ML-r²SCAN predicts that Pt10GaIn8Ce in P-43m, #215 has a log-log slope of magnetic moment versus volume of 0.71.